ML estimates for possibly hypothetical materials (not first-principles results)

* hexagonal LaRh3 [P6_3/mmc], (11-22) surface: ML-r2SCAN+rVV10 E_vac − E_F 3.69 eV